1. interface of In₀.₃₇₅Ga₀.₆₂₅As₀.₃₁₂₅P₀.₆₈₇₅ with Al₀.₄₃₇₅Ga₀.₅₆₂₅As₀.₃₁₂₅Sb₀.₆₈₇₅, (001) orientation, at the in-plane lattice constant of In₀.₃₇₅Al₀.₆₂₅As: ML-HSE06+SOC (remark: this method failed a lab check) E_v(first layer) - E_v(second layer) -0.64 eV
2. SrLaON (No. 123), (102) surface plane: ML-r²SCAN valence band maximum below the vacuum level 2.32 eV
3. Ca₃PdSb₂ (No. 62), temperature: 300: ML-r2SCAN+rVV10 κ_L (avg., isotopically pure, 300 K, r2SCAN-BTE) 1.41 W/(m K)
4. Sr3Au4Sb2 (C2/m), (001) surface: ML-r²SCAN work function 3.44 eV
5. Cu₂Sn₃HgTe₃Se₇ (No. 1): ML-r²SCAN predicted VBM–CBM gap 0.46 eV
6. Sr5Ag (P4/mmm): ML-r²SCAN (remark: without LO-TO splitting) ω_max(Γ) 123 cm⁻¹
7. melt-quenched amorphous Si₀.₄₅Te₀.₅₅: ML-r2SCAN+D3 (remark: a learned potential made the glass) formation energy 0.02 eV per atom
8. ZnGaSbS (R3m), Zn migration by the vacancy mechanism, charge: 2, path: the easiest: ML-r2SCAN+rVV10 on a learned potential's paths diffusion barrier 0.96 eV